Si₁₋ₓGeₓ (x = 0.65625)/GaAs heterojunction, coherently strained to (001)-oriented Si₀.₂₁₈₇₅Ge₀.₇₈₁₂₅
functional: ML-HSE06 with spin–orbit coupling
remark: this method failed a lab check
conduction band offset E_c(GaAs) − E_c(Si₀.₃₄₃₇₅Ge₀.₆₅₆₂₅): 0.08 eV

In₀.₆₈₇₅Al₀.₃₁₂₅As₀.₉₃₇₅P₀.₀₆₂₅/InₓGa₁₋ₓSb (x = 0.125) heterojunction, coherently strained to (001)-oriented InP
functional: ML-HSE06 with spin–orbit coupling
remark: this method failed a lab check
conduction band offset E_c(In₀.₁₂₅Ga₀.₈₇₅Sb) − E_c(In₀.₆₈₇₅Al₀.₃₁₂₅As₀.₉₃₇₅P₀.₀₆₂₅): 0.49 eV

Si₁₋ₓGeₓ (x = 0.3125)/Si₀.₄₆₈₇₅Ge₀.₄₀₆₂₅Sn₀.₁₂₅ heterojunction, coherently strained to (001)-oriented Si₀.₂₅Ge₀.₇₅
functional: ML-HSE06 with spin–orbit coupling
remark: this method failed a lab check
conduction band offset E_c(Si₀.₄₆₈₇₅Ge₀.₄₀₆₂₅Sn₀.₁₂₅) − E_c(Si₀.₆₈₇₅Ge₀.₃₁₂₅): 0.32 eV

AlAs₁₋ₓPₓ (x = 0.25)/InₓAl₁₋ₓP (x = 0.0625) heterojunction, coherently strained to (110)-oriented GaAs
functional: ML-HSE06 with spin–orbit coupling
remark: this method failed a lab check
conduction band offset E_c(In₀.₀₆₂₅Al₀.₉₃₇₅P) − E_c(AlAs₀.₇₅P₀.₂₅): -0.17 eV